Machine-learning estimates, not calculations

compound & method & remark & work of separation W_sep [J m-2] \\
\hline
film of δ-Ni2Si(100) on α2-Ti3Al(10-10) & ML-estimated r2SCAN+rVV10 & - & 4.5 \\
F-43m LiZnP(110) on P42/mnm MnF2(100) & ML-estimated r2SCAN+rVV10 & - & 0.82 \\
Im-3m Na(100) on P42/mnm CrO2(100) & ML-estimated r2SCAN+rVV10 & - & 2.13 \\
Pnma Co2Si(001) on R-3m KDyS2(10-14) & ML-estimated r2SCAN+rVV10 & this method failed a lab check: work of separation & 1.19 \\
film of tetragonal Ta2B(101) on rhombohedral LiPb(01-12) & ML-estimated r2SCAN+rVV10 & - & 2.23 \\
film of hexagonal MnTe(10-10) on α-Mg3Sb2(10-11) & ML-estimated r2SCAN+rVV10 & - & 0.44 \\
film of tetragonal Ba2Nb5O9(001) on rhombohedral CuGaO2(01-12) & ML-estimated r2SCAN+rVV10 & this method failed a lab check: work of separation & 1.34 \\
Cmcm BaPdS2(110) on R-3m SrUO4(01-12) & ML-estimated r2SCAN+rVV10 & - & 0.71 \\
film of SiO2(100) [P4_12_12] on rock-salt KI(110) & ML-estimated r2SCAN+rVV10 & - & 1.39 \\
Fm-3m Au(100) on I41/amd YPO4(110) & ML-estimated r2SCAN+rVV10 & this method failed a lab check: work of separation & 0.6 \\
film of cubic SiGe(110) on cubic ZnAl2O4(110) & ML-estimated r2SCAN+rVV10 & - & 1.64 \\
film of cubic Ba3SnO(100) on tetragonal MoO2(001) & ML-estimated r2SCAN+rVV10 & - & 1.73 \\
film of bcc Ta(111) on hexagonal NbSi2(0001) & ML-estimated r2SCAN+rVV10 & - & 4.51 \\
interface between Ag(001) and Ta2C(0001) & ML-estimated r2SCAN+rVV10 & this method has passed no lab check, and failed one on pairs that react & 3.27 \\
interface between NiAl(110) and W2B(101) & ML-estimated r2SCAN+rVV10 & this method has passed no lab check, and failed one on pairs that react & 4.01 \\
film of bcc Mo(110) on β-Ba2TiO4(010) & ML-estimated r2SCAN+rVV10 & this method failed a lab check: work of separation & 0.74 \\